Rough figures, taken from calculations and perturbed at random

compound  space group  case  functional  remark  -1/-3 level, VBM-referenced [eV]
monoclinic HfO2  P21/c  Mg_Hf-F_i complex  approximate HSE06  Mg_Hf–F_i(-1) can rearrange into a lower defect; Mg_Hf–F_i can rearrange into a lower defect  2.06